Machine-learning estimates, not calculations

1. C2/m Pt3Si(10-1) on C2/c Ba2ZnO3(001): ML-r²SCAN+rVV10 (remark: this method failed a lab check: work of separation) interfacial work of separation 1.9 J/m^2
2. cubic PbSe(100) covered by rhombohedral RbIO3(11-20): ML-r²SCAN+rVV10 interfacial work of separation 0.4 J/m^2
3. β-Ta2N(10-10) covered by orthorhombic YGe(010): ML-r²SCAN+rVV10 interfacial work of separation 2.8 J/m^2
4. cubic Ir(110) covered by full-Heusler Co2FeAl(100): ML-r²SCAN+rVV10 interfacial work of separation 5.2 J/m^2
5. cubic HfRu(100) covered by body-centered cubic Nb(100): ML-r²SCAN+rVV10 interfacial work of separation 6.6 J/m^2
6. cubic Nb3Pt(111) covered by D88 Ti5Si3(0001): ML-r²SCAN+rVV10 interfacial work of separation 4.8 J/m^2
7. hexagonal LiO(10-10) covered by tetragonal Co2B(101): ML-r²SCAN+rVV10 (remark: this method failed a lab check: work of separation) interfacial work of separation 1 J/m^2
8. rhombohedral BaGeF6(01-12) covered by layered LiNbO2(0001): ML-r²SCAN+rVV10 interfacial work of separation 0.7 J/m^2
9. Im-3m Ta(100) on F-43m AgI(100): ML-r²SCAN+rVV10 (remark: this method failed a lab check: work of separation) interfacial work of separation 1.8 J/m^2
10. tetragonal Hf2Ge(211) covered by hexagonal Zr(0001): ML-r²SCAN+rVV10 interfacial work of separation 3.6 J/m^2
11. tetragonal La2O2Te(101) covered by orthorhombic perovskite BaTiO3(100): ML-r²SCAN+rVV10 interfacial work of separation 1.7 J/m^2
12. MAX-phase V2GaC(0001) covered by face-centered cubic Ag(110): ML-r²SCAN+rVV10 interfacial work of separation 3 J/m^2
13. cubic LaPt2(111) covered by B2 ThTe(110): ML-r²SCAN+rVV10 interfacial work of separation 2.2 J/m^2
14. hexagonal Mg(0001) covered by monoclinic TaSe3(001): ML-r²SCAN+rVV10 interfacial work of separation 1 J/m^2
15. tetragonal Cu2ZnSiTe4(001) covered by bct In(101): ML-r²SCAN+rVV10 (remark: this method failed a lab check: work of separation) interfacial work of separation 0.7 J/m^2
16. tetragonal Sr2Nb5O9(001) covered by perovskite Ti3AlN(100): ML-r²SCAN+rVV10 interfacial work of separation 3.2 J/m^2